YUO4 in P2/c, No. 13, Li_i
functional: ML-r2SCAN with HSE06 band edges
remark: further charges may be stable
transition level below conduction band (+1/0): 0.67 eV

laurionite-type strontium hydroxide iodide, Cl_O
functional: ML-r2SCAN+rVV10 with HSE06 band edges
remark: further charges may be stable
transition level below conduction band (+1/0): 2.11 eV

ScInS3 in Cmc2_1, No. 36, Sn_In
functional: ML-r2SCAN+rVV10 with HSE06 band edges
remark: further charges may be stable
transition level below conduction band (+1/0): 0.83 eV

ordered Sr0.5Ca0.5P in P-62m, No. 189, Po_P
functional: ML-r2SCAN+rVV10 with HSE06 band edges
remark: further charges may be stable
transition level below conduction band (+1/0): 0.69 eV

Li4SrP2 in R-3m, No. 166, Co_Li
functional: ML-HSE06
remark: further charges may be stable
transition level below conduction band (+1/0): 0.78 eV

Mg6Se5S in C2/m, No. 12, N_S
functional: ML-HSE06
remark: further charges may be stable
transition level below conduction band (+1/0): 2.61 eV

Na9In3BP7 in P-43m, No. 215, Si_B
functional: ML-r2SCAN with HSE06 band edges
remark: further charges may be stable
transition level below conduction band (+1/0): 0.65 eV

dipotassium oxide in Pnma, No. 62, N_O
functional: ML-r2SCAN with HSE06 band edges
remark: further charges may be stable
transition level below conduction band (+1/0): 2.44 eV

RbK3Au2As2 in P3, interstitial Au
functional: ML-HSE06
remark: further charges may be stable
transition level below conduction band (+1/0): 0.13 eV

SrGaAlS4 in P4/nbm, No. 125, Cl_S
functional: ML-r2SCAN with HSE06 band edges
remark: further charges may be stable
transition level below conduction band (+1/0): 0.55 eV

Li5MnN4 in Pmmn, No. 59, Sb_N
functional: ML-HSE06
remark: further charges may be stable
transition level below conduction band (+1/0): 1.46 eV

Mg2SnGeN4 in Pmn2_1, No. 31, vanadium incorporated on the Ge sublattice
functional: ML-r2SCAN with HSE06 band edges
remark: further charges may be stable
transition level below conduction band (+1/0): 0.45 eV

barium zirconium sulfide in Pnma, No. 62, Pm_Ba
functional: ML-r2SCAN+rVV10 with HSE06 band edges
remark: further charges may be stable; 4f levels left out
transition level below conduction band (+1/0): 0.00 eV

CPN3 in R-3c, No. 167, S_N
functional: ML-r2SCAN+rVV10 with HSE06 band edges
remark: further charges may be stable
transition level below conduction band (+1/0): 1.87 eV

Ge5O(NO4)6 in R-3, Cr on Ge's site
functional: ML-HSE06
remark: further charges may be stable
transition level below conduction band (+1/0): 3.73 eV

gallium nitride in P6_3mc, No. 186, Nb_Ga
functional: ML-HSE06
remark: further charges may be stable
transition level below conduction band (+1/0): 0.31 eV

Ba2HfO4 in I4/mmm, No. 139, Nb_Hf
functional: ML-r2SCAN with HSE06 band edges
remark: further charges may be stable
transition level below conduction band (+1/0): 1.13 eV

Ba2TiS4 in Pnma, No. 62, S_Ti
functional: ML-r2SCAN with HSE06 band edges
remark: further charges may be stable
transition level below conduction band (+1/0): 2.13 eV

orthorhombic SnMgSbP in I2_12_12_1, #24, Nd-on-Sn substitution
functional: ML-r2SCAN+rVV10 with HSE06 band edges
remark: further charges may be stable; 4f levels left out
transition level below conduction band (+1/0): 0.99 eV

DyEr3W3SeO18 in C2/m, No. 12, W_i
functional: ML-r2SCAN with HSE06 band edges
remark: further charges may be stable; 4f levels left out
transition level below conduction band (+1/0): 1.30 eV

gallium(II) sulfide in P6_3/mmc, No. 194, F_S
functional: ML-r2SCAN+rVV10 with HSE06 band edges
remark: further charges may be stable
transition level below conduction band (+1/0): 1.14 eV

t-lanthanum niobate, W_Nb
functional: ML-HSE06
remark: further charges may be stable
transition level below conduction band (+1/0): 1.49 eV

GaSe2 in P1, interstitial H
functional: ML-r2SCAN+rVV10 with HSE06 band edges
remark: further charges may be stable
transition level below conduction band (+1/0): 0.85 eV

ordered Mg0.25Cd0.75O in P-43m, No. 215, Cu_i
functional: ML-HSE06
remark: further charges may be stable
transition level below conduction band (+1/0): 0.00 eV

CdLuSbSe in R3m, Lu on Cd's site
functional: ML-r2SCAN with HSE06 band edges
remark: further charges may be stable
transition level below conduction band (+1/0): 0.03 eV

ullmannite-type BiIrSe, Br_Se
functional: ML-r2SCAN with HSE06 band edges
remark: further charges may be stable
transition level below conduction band (+1/0): 0.01 eV

MgGa2SiAs4 in I-42m, No. 121, Pm_Mg
functional: ML-r2SCAN with HSE06 band edges
remark: further charges may be stable; 4f levels left out
transition level below conduction band (+1/0): 0.00 eV

monoclinic Tl2C2O4 in P21/c, Er incorporated on the O sublattice
functional: ML-r2SCAN with HSE06 band edges
remark: further charges may be stable; 4f levels left out
transition level below conduction band (+1/0): 1.63 eV

Sr4Sn2O7F2 in P2_1/c, No. 14, La_Sr
functional: ML-r2SCAN with HSE06 band edges
remark: further charges may be stable
transition level below conduction band (+1/0): 0.13 eV

silver bismuth sulfide in R-3m, No. 166, H_i
functional: ML-DD-RSH-CAM
remark: further charges may be stable
transition level below conduction band (+1/0): 0.00 eV

MgZn2O3 in Imm2, No. 44, Ho_Zn
functional: ML-HSE06
remark: further charges may be stable; 4f levels left out
transition level below conduction band (+1/0): 0.06 eV

ZnGaAsS in R3m, No. 160, In_Ga
functional: ML-r2SCAN with HSE06 band edges
remark: further charges may be stable
transition level below conduction band (+1/0): 2.19 eV